crystal, space group, case, method, work function [eV]
In₃Ba₄La₂, "Cmce, orthorhombic", (041) slab, ML-DFT (r2SCAN), 2.52